# Values estimated by a neural network for real and hypothetical materials

formula & space group & method & remark & result \\
\hline
triclinic Sc₂Au₃P₄(1-11) surface & P1 & ML-RPBE & - & RPBE-calculated hydrogen adsorption energy ΔE_H* -0.2 eV \\
monoclinic SrRuIn₁₁ & C2/m & ML-r2SCAN & - & ωp 4.1 eV \\
triclinic K₃Li₃Lu₂Zn₃Te₆S₄ & P1 & ML-r2SCAN+rVV10 & - & elastic shear modulus 17 GPa \\
cubic KTcO₄ & P2₁3 & ML-PBE0 & without LO-TO splitting & top zone-centre optical mode 992 cm-1 \\